These calculated values have been blurred a little, so none is exact

Formula & Space group & System & Functional & Remark & Result \\
\hline
diamond cubic Si & Fd-3m & Ge occupying one Si site immediately neighbouring the S-on-Si substitution & approximate HSE06 & - & binding energy for Ge_Si(0) + S_Si(+1) → Ge_Si–S_Si(+1) -0.24 eV \\
β-Ga2O3 & C2/m & Be_Ga-C_O pair & approximate HSE06 & - & fixed-charge binding energy (q = -2) -1.37 eV \\
bulk hexagonal BN & - & nearest-neighbor pair of C at a N site and Al substituting for B & approximate HSE06 & - & binding energy with pair and constituents neutral -0.17 eV \\
4H-SiC & - & N occupying one C site with a single Cl atom replacing C as its nearest neighbour & approximate HSE06 & Cl_C–N_C(+4) may not be converged & energy of the +4/+3 transition below the conduction band bottom 2.01 eV \\